According to an ML model of a learned potential, a-Si₅As₇Se₈₈ has a density of 3.95 g/cm³.

According to an ML model of a learned potential, a-Si₀.₄₆Al₀.₂₈Y₀.₂₆O₁.₁₅₃N₀.₃₈₄ has a density of 3.48 g/cm³.